Surrogate-model predictions

Calculations on RhSi(111) on top of cubic ZnS(111)A with surrogate r²SCAN+rVV10 (remark: this method failed a lab check: work of separation) yield a work of interfacial separation of 1.72 J/m2.
With surrogate r²SCAN+rVV10, we obtain for Pnnm FeAs2(101) on Amm2 BaTiO3(100) a work of interfacial separation of 1.23 J/m2.
Calculations on Fm-3m Mg2Ge(111) on Fd-3m C(111) with surrogate r²SCAN+rVV10 yield a work of interfacial separation of 2.16 J/m2.
Calculations on ScGe2(010) on top of PrPt2(110) with surrogate r²SCAN+rVV10 yield a work of interfacial separation of 3.17 J/m2.
Calculations on Im-3m V(110) on P6/mmm YSi2(10-11) with surrogate r²SCAN+rVV10 yield a work of interfacial separation of 3.56 J/m2.
Calculations on fcc Co(111) on top of Ni3S2(10-11) with surrogate r²SCAN+rVV10 yield a work of interfacial separation of 2.53 J/m2.
With surrogate r²SCAN+rVV10, we obtain for P-421c Pd4Se(001) on Fd-3m Bi2Ir2O7(100) a work of interfacial separation of 2.3 J/m2.
With surrogate r²SCAN+rVV10, we obtain for Pd4Se(001) on top of GaP(100) (remark: this method failed a lab check: work of separation) a work of interfacial separation of 3.57 J/m2.
With surrogate r²SCAN+rVV10, we obtain for bcc W(111) on top of Ti3O(0001) a work of interfacial separation of 5.18 J/m2.
With surrogate r²SCAN+rVV10, we obtain for P63/mmc Ti2GaN(0001) on I4/mmm La2O2Te(103) (remark: this method failed a lab check: work of separation) a work of interfacial separation of 1.82 J/m2.
Calculations on PrMg(100) on top of SbI3(0001) with surrogate r²SCAN+rVV10 (remark: this method failed a lab check: work of separation) yield a work of interfacial separation of 1.85 J/m2.
With surrogate r²SCAN+rVV10, we obtain for ZrSiSe(001) on top of CoB(001) a work of interfacial separation of 1.28 J/m2.
With surrogate r²SCAN+rVV10, we obtain for Rh(001) on MgF2(100) (rutile structure) (remark: this method failed a lab check: a work of adhesion's change between two substrates) a work of separation (WoS) of 0.56 J/m2.
Calculations on TiSi2(021) [Cmcm] on top of cubic GaN(110) with surrogate r²SCAN+rVV10 (remark: this method failed a lab check: work of separation) yield a work of interfacial separation of 2.08 J/m2.
With surrogate r²SCAN+rVV10, we obtain for P(010) on top of InGaO3(0001) a work of interfacial separation of 0.28 J/m2.
With surrogate r²SCAN+rVV10, we obtain for InN(11-20) on top of ThO2(110) a work of interfacial separation of 1.09 J/m2.
Calculations on Sr3SnO(100) on top of In(101) with surrogate r²SCAN+rVV10 yield a work of interfacial separation of 1.25 J/m2.
Calculations on HoHg(110) on top of AgBr(100) with surrogate r²SCAN+rVV10 (remark: this method failed a lab check: work of separation) yield a work of interfacial separation of 1.58 J/m2.
Calculations on P63/mmc Os(0001) on I-42d SiO2(101) with surrogate r²SCAN+rVV10 (remark: this method failed a lab check: work of separation) yield a work of interfacial separation of 2.22 J/m2.
Calculations on TaO2(100) on top of Sr4As2O(001) with surrogate r²SCAN+rVV10 (remark: this method failed a lab check: work of separation) yield a work of interfacial separation of 1.1 J/m2.
With surrogate r²SCAN+rVV10, we obtain for VB(001) on top of c-BN(110) (remark: this method failed a lab check: work of separation) a work of interfacial separation of 2.43 J/m2.
Calculations on Li(110) on top of YNi2(100) with surrogate r²SCAN+rVV10 yield a work of interfacial separation of 1.8 J/m2.
Calculations on Fm-3m Pb(111) on Fm-3m K2PdCl6(111) with surrogate r²SCAN+rVV10 (remark: this method failed a lab check: work of separation) yield a work of interfacial separation of 0.72 J/m2.
Calculations on Au(110) on top of Y2BiO2(101) with surrogate r²SCAN+rVV10 yield a work of interfacial separation of 1.42 J/m2.
Calculations on the Ag(001)–MnP-structured NiGe(011) interface with surrogate r²SCAN+rVV10 (remark: this method has passed no lab check, and failed one on pairs that react) yield a work of separation (WoS) of 1.96 J/m2.
With surrogate r²SCAN+rVV10, we obtain for Ti2AlC(0001) on top of PaAs2(001) a work of interfacial separation of 3.11 J/m2.
Calculations on F-43m BeTe(110) on F-43m ThNiSn(110) with surrogate r²SCAN+rVV10 yield a work of interfacial separation of 1.09 J/m2.
With surrogate r²SCAN+rVV10, we obtain for Cmcm Ta3N5(001) on I4/mcm Ba3SiO5(110) a work of interfacial separation of 2.21 J/m2.
Calculations on Zr2Se(010) on top of PdHg(110) with surrogate r²SCAN+rVV10 yield a work of interfacial separation of 2.53 J/m2.
Calculations on the Ta(110)–rutile-structured MgF2(100) interface with surrogate r²SCAN+rVV10 (remark: this method failed a lab check: a work of adhesion's change between two substrates) yield a work of separation (WoS) of 0.72 J/m2.
Calculations on Pm-3m KMgF3(100) on R-3m NaYS2(0001) with surrogate r²SCAN+rVV10 yield a work of interfacial separation of 0.75 J/m2.
Calculations on Ag(110) on top of Ir3Si(110) with surrogate r²SCAN+rVV10 yield a work of interfacial separation of 3.02 J/m2.